Properties predicted by machine learning for materials that may not exist (not calculations):

We ran ML-r²SCAN on amorphous Fe55W27Hf14B4 (remark: a learned potential made the glass; the modulus is about 15% above a fully relaxed glass's) and found that its E is 149 GPa.